ML-r2SCAN+rVV10 with HSE06 band edges predicts that cubic lanthanum phosphide (100)/cubic indium arsenide (110) has a valence-band edge of LaP above that of InAs of 0.29 eV. ML-r2SCAN+rVV10 predicts that hexagonal cadmium sulfide (10-10) on top of cubic MgAg (110) (remark: this method failed a lab check) has a work of separation of 1.06 J/m^2. ML-r2SCAN+rVV10 gives amorphous Hf0.95Al0.05O0.081N1.263 (remark: a learned potential made the glass) a density (d) of 10.30 g/cm³. ML-HSE06 gives SnZnS2 [#122] an ε_∞ of 7.48. ML-r2SCAN+rVV10 predicts that amorphous Si24As36S40 (remark: a learned potential made the glass) has a density (d) of 2.84 g/cm³. ML-r²SCAN predicts that Ge5S6 [#5] has a predicted bandgap of 1.61 eV. ML-r2SCAN+rVV10 predicts that F-43m InAs(110) on Pmc21 AlInN2(110) [wurtzite (10-10)] (remark: this method failed a lab check) has a work of separation of 1.18 J/m^2. ML-r²SCAN predicts that Na4Ni3CF12 [#14] has a predicted bandgap of 2.46 eV. ML-r2SCAN+rVV10 predicts that Li7V5S12 [#2] (for T = 300 K) has a k_L (no isotope scattering) of 2.61 W m-1 K-1. ML-r²SCAN gives SrSnAl6 [#123] a shear elastic modulus of 28.0 GPa. ML-r2SCAN on a learned potential's paths predicts that migration of the Co vacancy in PaHfCo2 [#11] (path: the easiest) has an E_mig of 1.11 eV. ML-r2SCAN with HSE06's shift predicts that amorphous 84.4HfO2–12.1Sc2O3–3.5La2O3 (mol%) (remark: a learned potential made the glass; this method failed a lab check) has a predicted Tauc optical gap of 5.48 eV. ML-r²SCAN gives Ti14Ga2Fe8W7 [#139] a shear elastic modulus of 78 GPa. ML-HSE06 + SOC gives an In0.25Ga0.75As0.75Sb0.25/In0.875Al0.125As0.1875P0.8125 heterostructure on InP(001) (remark: this method failed a lab check) a conduction-band edge of In0.875Al0.125As0.1875P0.8125 above that of In0.25Ga0.75As0.75Sb0.25 of 0.22 eV. ML-r2SCAN on a learned potential's paths predicts that Zn interstitial migration in Sr6Zn18GeN3 [#123] (path: the easiest) has an E_mig of 0.34 eV. an ML model of a dielectric-dependent hybrid + SOC predicts that a β-Ga2O3/β-(Al0.75Ga0.25)2O3 heterostructure on β-Ga2O3(010) (remark: this method failed a lab check) has a conduction-band edge of β-Al1.5Ga0.5O3 above that of β-Ga2O3 of 1.46 eV.